| formula | space group | functional | static dielectric constant ε0 |
|---|---|---|---|
| Ca2VO3(AsO4) | Cm | ML-r²SCAN | 8.4 |
| MoTe3O12 | #72 | ML-r2SCAN and HSE06 | 16.0 |
| BiMnO(AsO4) | #2 | ML-r2SCAN+U, with HSE06's ε∞ | 13.5 |
| Al16Si8TeSe7 | #82 | ML-r2SCAN and r2SCAN+rVV10 | 11.3 |
| Sr2HoNbO6 | Fm-3m | ML-r²SCAN | 57.3 |
| Ac2Si2O7 | #2 | ML-HSE06 | 14.0 |
| potassium lithium protactinium sulfide (K2Li2PaS4) | #12 | ML-r2SCAN and r2SCAN+rVV10 | 9.7 |
| BScTe3 | #74 | ML-r²SCAN | 14.8 |
| Ba4ZrTiSn2O12 | #19 | ML-r²SCAN | 32.1 |
| AsOF3 | #1 | ML-r2SCAN and r2SCAN+rVV10 | 4.59 |
| molybdenum oxide (MoO3) | #54 | ML-r2SCAN, with HSE06's ε∞ | 24.3 |
| C9H12N6O5 | #2 | ML-r²SCAN | 4.42 |